These calculated values have been blurred a little, so none is exact

Formula & Case & Functional & Migration barrier (along [0 0 1]) [eV] \\
\hline
Hf0.5Zr0.5O2 in hafnia's polar orthorhombic form, with Hf and Zr in alternate (001) planes & -1 state of H atom at an interstitial site & approximate r2SCAN & 0.66 \\